Within ML-r²SCAN, NbTa on amorphous ZrO2 (remark: a learned potential made the glass; this method failed a lab check) is found to have a gate electrode EWF of 3.9 eV. Within ML-r²SCAN, the HfSiO<sub>4</sub>–TaZr interface (remark: a learned potential made the glass; this method failed a lab check) is found to have a gate electrode EWF of 4.0 eV. the HfO<sub>2</sub>–Cr<sub>3</sub>Ti interface was studied in ML-r²SCAN (remark: a learned potential made the glass; this method failed a lab check), where its gate electrode EWF equals 3.8 eV. the HfO<sub>2</sub>–BeSr interface was studied in ML-r²SCAN (remark: a learned potential made the glass; this method failed a lab check), where its gate electrode EWF equals 3.2 eV. the Al<sub>2</sub>O<sub>3</sub>–crystalline Ti<sub>3</sub>ZrN<sub>4</sub> interface was studied in ML-r²SCAN (remark: a learned potential made the glass; this method failed a lab check), where its gate electrode EWF equals 3.3 eV. Within ML-r²SCAN, the HfO<sub>2</sub>–Zn<sub>3</sub>Sc interface, with 4.5 O/nm² at the interface (remark: a learned potential made the glass; this method failed a lab check) is found to have a gate electrode EWF of 3.8 eV. the Al<sub>2</sub>O<sub>3</sub>–CaTl interface was studied in ML-r²SCAN (remark: a learned potential made the glass; this method failed a lab check), where its gate electrode EWF equals 3.4 eV. Within ML-r²SCAN, the HfSiO<sub>4</sub>–PbZr interface (remark: a learned potential made the glass; this method failed a lab check) is found to have a gate electrode EWF of 4.2 eV. Within ML-r²SCAN, the SiO<sub>2</sub>–In<sub>3</sub>Ru interface (remark: a learned potential made the glass; this method failed a lab check) is found to have a gate electrode EWF of 4.0 eV. the ZrO<sub>2</sub>–crystalline MoRu interface, with 2 O/nm² at the interface was studied in ML-r²SCAN (remark: a learned potential made the glass; this method failed a lab check), where its gate electrode EWF equals 4.3 eV. the HfO<sub>2</sub>–W<sub>3</sub>Sn interface was studied in ML-r²SCAN (remark: a learned potential made the glass; this method failed a lab check), where its gate electrode EWF equals 4.2 eV. the SiO<sub>2</sub>–AgCa interface was studied in ML-r²SCAN (remark: a learned potential made the glass; this method failed a lab check), where its gate electrode EWF equals 3.0 eV. Within ML-r²SCAN, the Al<sub>2</sub>O<sub>3</sub>–largely disordered LaW interface (remark: a learned potential made the glass; this method failed a lab check) is found to have a gate electrode EWF of 3.2 eV. Within ML-r²SCAN, BePd on amorphous SiO2 (remark: a learned potential made the glass; this method failed a lab check) is found to have a gate electrode EWF of 4.2 eV. the HfO<sub>2</sub>–Be<sub>3</sub>Bi interface was studied in ML-r²SCAN (remark: a learned potential made the glass; this method failed a lab check), where its gate electrode EWF equals 3.5 eV. the Al<sub>2</sub>O<sub>3</sub>–largely disordered Tl<sub>3</sub>Hf interface, with 2 O/nm² at the interface was studied in ML-r²SCAN (remark: a learned potential made the glass; this method failed a lab check), where its gate electrode EWF equals 3.9 eV.